Surrogate-model predictions

[surrogate r2SCAN+rVV10] R-3c CaCO3(10-14) on I-42m Ag2BaGeS4(110): ideal work of separation = 0.5 J m-2
[surrogate r2SCAN+rVV10] Cmcm Fe3Al2Si4(001) on R-3m TlErS2(0001) (remark: this method failed a lab check: work of separation): ideal work of separation = 0.7 J m-2
[surrogate r2SCAN+rVV10] TaSi2 (0001)/Sr4As2O (101) (remark: this method failed a lab check: work of separation): ideal work of separation = 1.4 J m-2
[surrogate r2SCAN+rVV10] HoTe (100)/CrSb (10-10): ideal work of separation = 0.9 J m-2
[surrogate r2SCAN+rVV10] P4/mbm Hf3Si2(100) on Immm Nb3B4(001): ideal work of separation = 4.3 J m-2
[surrogate r2SCAN+rVV10] LaZn5 (10-10)/AlN (11-20) (remark: this method failed a lab check: work of separation): ideal work of separation = 1.7 J m-2
[surrogate r2SCAN+rVV10] Y2BiO2 (101)/NdZn (110): ideal work of separation = 1.5 J m-2
[surrogate r2SCAN+rVV10] MnSb (10-11)/Pb3O4 (100) (remark: this method failed a lab check: work of separation): ideal work of separation = 1.6 J m-2
[surrogate r2SCAN+rVV10] Zr2Se (010)/Tc (0001): ideal work of separation = 3.6 J m-2
[surrogate r2SCAN+rVV10] Ta2Si (101)/Hf3Ge2 (111): ideal work of separation = 3.6 J m-2
[surrogate r2SCAN+rVV10] LuMg (100)/Cs2Se3 (010) (remark: this method failed a lab check: work of separation): ideal work of separation = 2.4 J m-2
[surrogate r2SCAN+rVV10] Ni3Si (111)/CuS (0001): ideal work of separation = 2 J m-2
[surrogate r2SCAN+rVV10] bcc W (100)/Mg (10-11): ideal work of separation = 3.3 J m-2
[surrogate r2SCAN+rVV10] Ag (111)/Fe3C (010): ideal work of separation = 2.8 J m-2
[surrogate r2SCAN+rVV10] SrMg (111)/AuZn (111): ideal work of separation = 2.7 J m-2
[surrogate r2SCAN+rVV10] Pm-3m TaIr3(111) on P42/mnm TaO2(100): ideal work of separation = 3.1 J m-2
[surrogate r2SCAN+rVV10] Ca2Nb2O7 (110)/BaZrO3 (110): ideal work of separation = 1.2 J m-2
[surrogate r2SCAN+rVV10] NaCl (100)/SrHfO3 (010): ideal work of separation = 1.2 J m-2
[surrogate r2SCAN+rVV10] CuSe2 (101)/Cr3C2 (001): ideal work of separation = 3.2 J m-2
[surrogate r2SCAN+rVV10] LiGa (100)/Cu2O (111) (remark: this method failed a lab check: work of separation): ideal work of separation = 1.8 J m-2
[surrogate r2SCAN+rVV10] Cmm2 V2MoO8(010) on P63mc CdS(10-10): ideal work of separation = 0.8 J m-2
[surrogate r2SCAN+rVV10] Tl (0001)/LaGa2 (10-12): ideal work of separation = 1.4 J m-2
[surrogate r2SCAN+rVV10] NiSi2 (111)/ZnO (0001)B (remark: this method failed a lab check: work of separation): ideal work of separation = 2 J m-2
[surrogate r2SCAN+rVV10] VTc (100)/ZrGeO4 (001) (remark: this method failed a lab check: work of separation): ideal work of separation = 2.9 J m-2
[surrogate r2SCAN+rVV10] Zn (0001)/LaScO3 (001) interface (remark: this method failed a lab check: a work of adhesion's change between two substrates): ideal work of separation = 0.9 J m-2
[surrogate r2SCAN+rVV10] Pm-3n V3Ge(111) on Fd-3m LiZn(111): ideal work of separation = 2.3 J m-2
[surrogate r2SCAN+rVV10] Ti (10-10)/MgB2 (10-10): ideal work of separation = 5.9 J m-2
[surrogate r2SCAN+rVV10] Fd-3m ZrW2(110) on P63mc AlN(11-20) (remark: this method failed a lab check: work of separation): ideal work of separation = 2.8 J m-2
[surrogate r2SCAN+rVV10] Nb3Si2 (100)/monoclinic ZrO2 (11-1) (remark: this method failed a lab check: work of separation): ideal work of separation = 2.1 J m-2
[surrogate r2SCAN+rVV10] I4/mmm NbPd3(112) on I4/mmm TiAl3(112): ideal work of separation = 4.2 J m-2
[surrogate r2SCAN+rVV10] Ta3B2 (111)/Zr2Ni (110): ideal work of separation = 4.7 J m-2
[surrogate r2SCAN+rVV10] V2C (010)/Li2PdO2 (011) (remark: this method failed a lab check: work of separation): ideal work of separation = 3 J m-2